ZnNiTe₂ (zinc nickel telluride) (I4̄2d) | ML-r²SCAN+rVV10 | effective mass of holes: 0.67 m_e
lanthanum orthoniobate (Cmc2₁) | ML-HSE06 | estimated electronic band gap: 4.48 eV
rock-salt NbN(100) deposited on PtCoO₂(0001) | ML-r²SCAN+rVV10 (remark: this method failed a lab check) | W_sep: 4.90 J/m²
Pd-terminated delafossite-type PdCoO₂(0001)/CuPd(110) interface | ML-r²SCAN+rVV10 (remark: this method failed a lab check) | W_sep: 4.13 J/m²
a-ZrO₂–crystalline IrCu interface | ML-r²SCAN (remark: a learned potential made the glass; this method failed a lab check) | effective work function: 4.74 eV
BaAl₄O₆F₂ (Cc) | ML-r²SCAN | formation energy per atom: -3.46 eV atom⁻¹
Ba₂BiInO₅ (barium bismuth indium oxide) (Cmc2₁), at T = 300 K | ML-r²SCAN | monoisotopic lattice thermal conductivity: 2.28 W m-1 K-1
Ra2YbBiO6 (Fm-3m), F on O's site | ML-r²SCAN with HSE06 band edges (remark: further charges may be stable) | (+/0) charge transition level above the VBM: 2.37 eV
La₂Sc₂Te₂SN₂ (P1̄) | ML-r²SCAN and r²SCAN+rVV10 | static dielectric constant κ: 22.2
BaAl₄SnTe₈ (barium aluminum tin telluride) (C2), (010) surface | ML-r²SCAN | surface energy γ: 0.28 J/m²
PtIn₂(111) contact to Rb₂PbCl₆(100) | ML-r²SCAN+rVV10 with HSE06 band edges (remark: this method failed a lab check) | electron barrier height: 0.24 eV
Ta3W5InS (P4mm) | ML-r²SCAN+rVV10 | estimated electronic band gap: 0.00 eV